Key facts about TbTi3AgO8
• ML-estimated effective electron mass: 1.41 m_e